LaMg2Cu2Ge2 (Cm) by ML-r²SCAN => stiffness matrix element C12 43 GPa
NiScO4 (Pnc2) by ML-r²SCAN => stiffness matrix element C12 144 GPa